Estimated by a model fitted to DFT

film of HfGeO₄(001) on AlAsO₄(10-12); surrogate r2SCAN+rVV10; interface separation energy 1.67 J m-2
film of WN(10-10) on ScTe(10-10); surrogate r2SCAN+rVV10; interface separation energy 0.46 J m-2
film of BaSnO₃(110) on YN(100); surrogate r2SCAN+rVV10; interface separation energy 1.32 J m-2
film of BiFeO₃(11-20) on AlGaAs₂(100) [zincblende (110)]; surrogate r2SCAN+rVV10; interface separation energy 1.89 J m-2
V(110) in contact with SiO₂(110) (rutile type); surrogate r2SCAN+rVV10 (remark: this method failed a lab check: a work of adhesion's change between two substrates); work of interfacial separation per unit area 2.11 J m-2
K(110) in contact with Zr-terminated orthorhombic perovskite-type CaZrO₃(010); surrogate r2SCAN+rVV10 (remark: this method failed a lab check: a work of adhesion's change between two substrates); work of interfacial separation per unit area 0.62 J m-2
I4/mmm TiAl3(112) on Pm-3m HoTl(110); surrogate r2SCAN+rVV10; interface separation energy 2.2 J m-2
P4/mmm MnPt(101) on P6/mmm SrPd5(0001); surrogate r2SCAN+rVV10; interface separation energy 3.73 J m-2
Ti(0001) in contact with SiO₂(0001) (quartz type); surrogate r2SCAN+rVV10 (remark: this method failed a lab check: a work of adhesion's change between two substrates); work of interfacial separation per unit area 0.44 J m-2
film of MgSe₂(110) on ScAuSn(110); surrogate r2SCAN+rVV10; interface separation energy 1.92 J m-2
P4/mbm Nb3Si2(100) on Pm-3m RuAl(110); surrogate r2SCAN+rVV10; interface separation energy 4.17 J m-2
film of ZrN(100) on HfSi(110); surrogate r2SCAN+rVV10; interface separation energy 1.93 J m-2
film of Mo₂N(001) on LaPd₃(100); surrogate r2SCAN+rVV10; interface separation energy 3.46 J m-2
film of Mo(100) on RbCaF₃(110); surrogate r2SCAN+rVV10 (remark: this method failed a lab check: work of separation); interface separation energy 0.93 J m-2
F-43m InP(110) on Fd-3m Ca2Ta2O7(110); surrogate r2SCAN+rVV10; interface separation energy 0.44 J m-2
film of HfRu(110) on LaRh(111); surrogate r2SCAN+rVV10; interface separation energy 3.29 J m-2
film of ScF₃(110) on orthorhombic CaSnO₃(100); surrogate r2SCAN+rVV10; interface separation energy 2.46 J m-2
film of NdMg₂(111) on cubic GaN(111)A; surrogate r2SCAN+rVV10 (remark: this method failed a lab check: work of separation); interface separation energy 3.37 J m-2
film of NdCd(100) on Co₂FeAl(110); surrogate r2SCAN+rVV10; interface separation energy 3.1 J m-2
P63/mmc Co(10-10) on Fm-3m KF(100); surrogate r2SCAN+rVV10 (remark: this method failed a lab check: work of separation); interface separation energy 0.42 J m-2
film of RuB₂(100) on Gd₂BiO₂(101); surrogate r2SCAN+rVV10; interface separation energy 1.88 J m-2
film of Be(0001) on SrHfO₃(010); surrogate r2SCAN+rVV10 (remark: this method failed a lab check: work of separation); interface separation energy 1.21 J m-2
film of Pd₃Sn(111) on Na₂O(110); surrogate r2SCAN+rVV10 (remark: this method failed a lab check: work of separation); interface separation energy 1.06 J m-2
film of HfGe₂(010) on ThGe(100); surrogate r2SCAN+rVV10; interface separation energy 2.04 J m-2